{"formula": "GaAs/AlAs₁₋ₓSbₓ (x = 0.0625) heterojunction, (001) orientation, at the in-plane lattice constant of InP", "xc": "ML-HSE06 with spin–orbit coupling", "remark": "this method failed a lab check", "conduction band discontinuity ΔE_c (positive if higher in AlAs₀.₉₃₇₅Sb₀.₀₆₂₅) [eV]": 0.38}
{"formula": "Si₁₋ₓGeₓ (x = 0.96875)/Si₁₋ₓGeₓ (x = 0.8125) heterojunction, (001) orientation, at the in-plane lattice constant of Si", "xc": "ML-HSE06 with spin–orbit coupling", "remark": "this method failed a lab check", "conduction band discontinuity ΔE_c (positive if higher in Si₀.₁₈₇₅Ge₀.₈₁₂₅) [eV]": -0.07}